Estimates from a network trained on simulations

| compound | method | interface energy [J/m²] |
|---|---|---|
| ErZn<sub>12</sub>/CdSe(0001) Schottky contact | ML-DFT (r2SCAN) | 0.09 |
| Mo<sub>3</sub>Si/β-Ga<sub>2</sub>O<sub>3</sub>(100) Schottky contact | ML-DFT (r2SCAN) | 1.31 |
| Hf<sub>2</sub>Ni/SiGe(110) Schottky contact | ML-DFT (r2SCAN) | -0.05 |
| PtGe<sub>2</sub>/AlN(0001) Schottky contact | ML-DFT (r2SCAN) | 1.79 |
| FeGe/H-terminated diamond(001) Schottky contact | ML-DFT (r2SCAN) | 1.80 |
| PtGe/ZnO(10-10) Schottky contact | ML-DFT (r2SCAN) | 1.15 |
| Sr/CdTe(001) Schottky contact | ML-DFT (r2SCAN) | -3.78 |
| YPt<sub>3</sub>/AlGaSb<sub>2</sub>(110) Schottky contact | ML-DFT (r2SCAN) | -0.09 |